Output of a DFT surrogate for real and hypothetical materials:

amorphous Te-Ge-S (23 at.% Ge and 18 at.% S, balance Te); ML-r2SCAN+rVV10 (remark: a learned potential made the glass); formation energy -0.02 eV per atom
PbNbO3 (Pm-3m), O migration by the interstitial mechanism, path: the easiest; ML-r2SCAN on a learned potential's paths; migration energy 0.68 eV
Pd₂O(SeO₄) (P1̄, triclinic); ML-r2SCAN+rVV10; estimated band gap 0.34 eV
amorphous barium zirconium silicon oxide (Zr/(Ba+Zr+Si) = 0.25, Si/(Ba+Zr+Si) = 0.23); ML-r2SCAN with HSE06's shift (remark: a learned potential made the glass; this method failed a lab check); estimated Tauc optical gap 5.29 eV
SnO monolayer/RuAl (110); ML-r2SCAN+rVV10 with HSE06 band edges (remark: this method failed a lab check); n-type Schottky barrier height 1.87 eV
BaCo₂Ge₂ (I4/mmm, tetragonal), neutral Co vacancy defect (VCo), at the Co-rich extreme; ML-r²SCAN; defect formation enthalpy ΔHf 0.63 eV
CdCl₂ (0001) (R3̄m) with a Ti₂AlN (0001) (P6₃/mmc) overlayer; ML-r2SCAN+rVV10 (remark: this method failed a lab check); separation work 1.63 J m-2
Pr₂V₂Ga₃Co₂Sn₂ (P1, triclinic); ML-r²SCAN; modulus of rigidity 48.9 GPa
Li2LuMgFeH9 (Pca21); ML-r²SCAN; effective mass (holes) 16.8 m₀
amorphous zirconium silicon aluminum hafnium oxide (Si/(Zr+Si+Al+Hf) = 0.22, Al/(Zr+Si+Al+Hf) = 0.08, Hf/(Zr+Si+Al+Hf) = 0.05); ML-r2SCAN with HSE06's shift (remark: a learned potential made the glass; this method failed a lab check); estimated Tauc optical gap 5.33 eV
TiMnZn₄NiPt₃ (Pn3̄m, cubic); ML-GGA-PBEsol; bulk modulus 180 GPa
Ag₂W₅S₁₂ (P2, monoclinic); ML-r2SCAN+rVV10; formation enthalpy -0.70 eV per atom
amorphous C-B (8 at.% B, balance C, mass density 2.277 g cm⁻³); ML-r2SCAN+rVV10 (remark: a learned potential made the glass); Young's modulus 290 GPa
MoSiO₅ (C2/c, monoclinic); ML-r²SCAN; bulk modulus 58 GPa
Y₇Ag₅Pd₂₃C₁₄ (Cmmm, orthorhombic); ML-r²SCAN; estimated band gap 0.00 eV
Li₃HgZn₂In₃S₉ (Cm, monoclinic), neutral Hg vacancy defect (VHg), at the Hg-rich extreme; ML-r²SCAN; defect formation enthalpy ΔHf 2.66 eV
ZrU₂In₂(001) surface (Pmmn, orthorhombic); ML-r²SCAN; E_vac − EF 3.65 eV
Li₄O₃ (Fm3̄m, cubic); ML-PBEsol+U; electronic dielectric constant 2.98
amorphous Te-Zn-Sn-Se (23 at.% Zn, 11 at.% Sn and 5 at.% Se, balance Te); ML-r2SCAN with HSE06's shift (remark: a learned potential made the glass; this method failed a lab check); estimated Tauc optical gap 0.63 eV
BiAuSe(201) surface (P2₁3, cubic); ML-RPBE; DFT (RPBE) adsorption energy for Cl* -0.29 eV
Y₂AsI₂(0001) surface (R3̄m, rhombohedral); ML-r2SCAN+rVV10; E_vac − EF 3.97 eV
Cs₂MgGeP₁₂ (Cmcm, orthorhombic); ML-HSE; electronic dielectric constant 5.37
HfPt₃ in contact with Ga₂AsP (001); ML-r2SCAN with HSE06 band edges (remark: this method failed a lab check); n-type Schottky barrier height 1.05 eV
BAsO₄ (R3m, rhombohedral); ML-r2SCAN+rVV10; modulus of rigidity 50 GPa
DyPd₂Cu₃(110) surface (Imm2, orthorhombic); ML-r²SCAN; E_vac − EF 3.98 eV
BaY₂Hf₄AlF₂₇ (Pmc2₁, orthorhombic); ML-r²SCAN; formation enthalpy -3.92 eV per atom
amorphous Ge17In11Te43Sb29; ML-r2SCAN+rVV10 (remark: a learned potential made the glass); Young's modulus 27.1 GPa
CsAu(SO₄)₂ (P2₁/c, monoclinic); ML-HSEsol; estimated band gap 3.60 eV
amorphous zirconium hafnium lanthanum oxide (Hf/(Zr+Hf+La) = 0.23, La/(Zr+Hf+La) = 0.09); ML-r2SCAN with HSE06's shift (remark: a learned potential made the glass; this method failed a lab check); estimated Tauc optical gap 5.16 eV
Ga₂SnSe₄ (Cccm, orthorhombic); ML-r2SCAN+rVV10; estimated band gap 1.64 eV
Fe₂(WO₃)₃ (P6₃/m, hexagonal); ML-r2SCAN+U and HSE06; static k value 13.5
DySc₄CuSe₈(301̄) surface (P2₁/m, monoclinic); ML-r²SCAN; surface energy γ 0.50 J m-2